Estimates, from a fitted model

For each compound: ML-estimated band gap energy [eV]; ML-estimated mean atomic volume [Å³]; ML-estimated linear thermal expansion coefficient [10⁻⁶/K]; ML-estimated melting point [K]; ML-estimated enthalpy of formation [eV/atom]
Ag₀.₃Li₀.₇NdSiS₄ | 2.92 21.1 12.9 1285 -1.50
Ho₀.₄Yb₁.₆O₂CN₂ | 3.55 13.12 7.6 2016 -2.24
Ag₀.₇₅K₀.₂₅Cl | 3.43 24.4 33.9 684 -1.03
GaBi₄Se₈ | 0.68 27.5 14.3 975 -0.39
MgGaFe₀.₀₆Al₀.₉₄Te₄ | 1.74 31.3 9.1 1131 -0.66
Na5AlS4 | 3.58 22.0 26.2 1251 -1.39
Co₀.₁Cr₀.₉SBr (space group Pmmn) | 1.41 22.2 18.4 1125 -0.93
Mg₀.₆Be₀.₄Zn₄S₅ | 3.84 19.58 7.4 1656 -1.13
SbPbCl0.74I0.26O2 | 2.64 20.0 16.8 961 -1.34
Ga₂As₆Pb₃Se₂O₁₉ | 3.45 14.89 11.8 1056 -1.44
In₀.₁Ga₀.₉As₀.₃P₀.₇ | 2.07 21.5 5.7 1404 -0.47
Sr₂Ca₈MnTe₆O₆ | 2.31 23.6 14.0 1664 -2.40
Rb₃Co₂Br₉ | 2.28 31.1 35.5 708 -1.28
Ba₀.₉₉La₀.₀₁Sb₀.₀₁Te₀.₉₉ | 3.03 42.1 15.0 2004 -1.99
LaCu₀.₃₄Ag₀.₀₆Te₂ | 0.69 30.2 14.0 1510 -1.39
CdLaClO₂ | 3.90 17.59 12.8 1646 -2.63
NaEuBi | 0.32 32.9 23.4 1286 -0.87
Sn₀.₂Ge₀.₈Se | 1.01 24.1 14.0 799 -0.32
FeCaMo3O8 | 0.93 11.36 8.4 1554 -2.21
Sn₀.₉₉₅In₀.₀₀₅S₂ | 2.22 22.8 11.2 1042 -0.52
GeTe₀.₉Se₀.₁ | 0.65 26.9 15.1 849 -0.21
Ca₀.₇₇Sr₀.₂₃O | 6.22 14.60 13.1 2721 -3.24
Sn₀.₄₈Ge₀.₅₂S | 1.37 22.6 13.5 919 -0.46
La₁₀S₀.₈₄Se₁₃.₁₆O | 2.14 26.7 13.2 1784 -2.40